None of the values below was calculated or measured; each is a machine-learned estimate of what the named method would yield. Some random noise has been added.

Within ML-predicted HSE06, the vacancy-dopant cluster binding energy (amount by which the neutral cluster lies below all its isolated neutral parts) for a single Te2Al2V defect in diamond cubic Si (Fd-3m) comes to about 7.6 eV.
The table lists the ML-predicted HSE06 binding energy (positive if they attract) (between neutral defects) for the As_{Si}–Ti_{i} pair in elemental silicon-I as about 0.6 eV.
Entry for substitutional Na adjacent to substitutional Al in silicon-I: ML-predicted HSE06 E_b (energy cost of separating the pair) for neutral defects = 1.17 eV.
Entry for diamond cubic Si containing interstitial Cl attached to the dopant-decorated vacancy Sb2V: ML-predicted HSE06 attachment energy (one extra neutral interstitial joining a neutral cluster, positive if bound) = about 3.6 eV.
